{"formula": "Ac4BiSb2N2", "sg": "C2/m", "xc": "ML-r2SCAN+rVV10", "formation energy [eV per atom]": -1.30}
{"formula": "NaSnSb4", "sg": "C2", "xc": "ML-r2SCAN+rVV10", "formation energy [eV per atom]": -0.12}
{"formula": "Ta4W3Al", "sg": "R3m", "xc": "ML-DFT-r2SCAN", "formation energy [eV per atom]": -0.09}
{"formula": "Y8AlZnCo6", "sg": "P63/m", "xc": "ML-DFT-r2SCAN", "formation energy [eV per atom]": -0.15}